# Properties predicted by machine learning for materials that may not exist (not simulated directly)

Compound  Symmetry  Theory  Predicted bandgap energy [eV]
La5Y3Al11Ni3  Cmmm  ML-r2SCAN  0.00